Estimates from a network trained on simulations for possibly hypothetical materials (not calculations).

Cu2InMg3 (P4/mmm, No. 123) was studied in ML-r²SCAN, where its plasma energy ħω_p equals 7.74 eV.
Within ML-r²SCAN, Pd3ScTe6Zr2 (P-3m1, No. 164) is found to have a plasma energy ħω_p of 2.32 eV.
Zr3Ni2PtGa3 (P-6) was studied in ML-r²SCAN, where its plasma energy ħω_p equals 2.47 eV.
Within ML-r²SCAN, CuPd4 (I4/mmm, No. 139) is found to have a plasma energy ħω_p of 5.98 eV.
B2Ho2Os7Sc (R3m, No. 160) was studied in ML-r²SCAN, where its plasma energy ħω_p equals 2.61 eV.
La2Ni9Pu (R-3m, No. 166) was studied in ML-r²SCAN, where its plasma energy ħω_p equals 2.05 eV.
Within ML-r²SCAN, Cu3F12Li4Na (Im-3, No. 204) is found to have a plasma energy ħω_p of 0.64 eV.
Within ML-r²SCAN, PdSmSn (Pnma, No. 62) is found to have a plasma energy ħω_p of 3.52 eV.
InIr4La2Sn3 (P-4m2, No. 115) was studied in ML-r²SCAN, where its plasma energy ħω_p equals 3.51 eV.
Within ML-r²SCAN, B4C2FeLa3Rh10 (Immm, No. 71) is found to have a plasma energy ħω_p of 2.38 eV.
PrMgSn (P63/mmc) was studied in ML-r²SCAN, where its plasma energy ħω_p equals 2.99 eV.
Within ML-r²SCAN, Co12Ga5Ge16Y5 (P-62m, No. 189) is found to have a plasma energy ħω_p of 2.18 eV.